A fitted model's guesses for real and hypothetical materials.

Compound, Symmetry, Case, Method, Ionization potential [eV]
BiMg2MnO6, P1, "(001) surface, from the bulk band edges", ML-r2SCAN+U, 5.5
InAl3O6, R-3, "(2-1-16) face, from the bulk band edges", ML-HSE06, 7.7
scandium disilicate (Sc2Si2O7), P-1, "(010) face, from the bulk band edges", ML-r²SCAN, 7.6
RuMo2Te4, P-1, "(011) face, from the bulk band edges", ML-HSE06, 5.0
ZnIrTaO6, P4_2nm, "(110) face, from the bulk band edges", ML-HSE06, 7.5
K4ThHgSF8, P4/nmm, "(101) face, from the bulk band edges", ML-HSE06, 5.1
BaCaCO(MoO4)2, P2_1/c, "(10-2) face, from the bulk band edges", ML-r2SCAN+U, 6.0
ZnBa3Ru2O9, Imm2, "(100) face, from the bulk band edges", ML-HSE06, 5.4
TiAlO3, Cmm2, "(001) face, from the bulk band edges", ML-HSE06, 4.7
beta-calcium nitride, -, "(0001) face, from the bulk band edges", ML-r²SCAN, 2.5
RbK3S2, P-4m2, "(001) face, from the bulk band edges", ML-r2SCAN+rVV10, 2.9
K2CdSnTeSeS2, Cm, "(11-1) face, from the bulk band edges", ML-r²SCAN, 5.0